Machine-learned estimates follow: all values approximate what the named method would give, and none is a calculation or measurement. Some random noise has been added.

Next is an interface holding H at 6.5 atoms per nm² between Cu(111) and B-ended HfB2(0001) (aluminium diboride structure) (remark: this method has passed no lab check, and failed one on pairs that react), where ML-estimated r2SCAN+rVV10 puts the work of separation (relaxed separated slabs minus the joined interface, per unit area, with the impurity on its preferred side) at about 2.31 J/m².
Going by ML-estimated r2SCAN, the segregation energy (final minus initial energy as the dopant leaves the semiconductor interior for the best interface site) for a substitutional In atom at the interface that Si(001) forms with CaGe (remark: an idealized interface) should be -1.1 eV.
Density functional theory with ML-estimated r2SCAN puts the bulk-to-interface segregation energy for an extra Na atom between lattice sites placed at the TiSi2-on-Ge(111) interface (remark: an idealized interface) at -1.3 eV.
Modelling F at an interstitial site in the interfacial region of amorphous Ho0.7Si0.3O1.41N0.16/Ge(001) (remark: an idealized interface; a learned potential made the glass) with ML-estimated r2SCAN, one finds that the interfacial segregation energy is about -2.3 eV.
